Estimated by a model fitted to DFT

Task: estimate the ML-r2SCAN+rVV10 result for R3̄m YOF(0001) covered by P4/mmm FePd(001) (remark: this method failed a lab check: work of separation).
Answer: work of separation W_sep 0.99 J m⁻²

Task: estimate the ML-r2SCAN+rVV10 result for P6₃/mmc PdTe(0001) covered by Fm3̄m Ir(110).
Answer: work of separation W_sep 3.34 J m⁻²

Task: estimate the ML-r2SCAN+rVV10 result for C2/m Pt₃Si(101̄) covered by Pmmn RuB₂(110).
Answer: work of separation W_sep 3.57 J m⁻²

Task: estimate the ML-r2SCAN+rVV10 result for P4₁32 Ta₃Al₂C(100) covered by Fm3̄m NbN(100).
Answer: work of separation W_sep 3.76 J m⁻²

Q: What does ML-r2SCAN+rVV10 give for P6₃/mmc Cd(0001) covered by Pm3̄m ScAl₃(111)?
A: The work of separation W_sep is 1.56 J m⁻².

Q: What does ML-r2SCAN+rVV10 give for P6₃/mmc Os(0001) covered by Im3̄m Fe(111)?
A: The work of separation W_sep is 4.53 J m⁻².

Task: estimate the ML-r2SCAN+rVV10 result for P6₃/mcm Ti₅Si₃(0001) covered by Fm3̄m Th(111).
Answer: work of separation W_sep 2.75 J m⁻²

Q: What does ML-r2SCAN+rVV10 give for Ibam Ba₂ZnBi₂(010) covered by Fm3̄m Al(111) (remark: this method failed a lab check: work of separation)?
A: The work of separation W_sep is 0.84 J m⁻².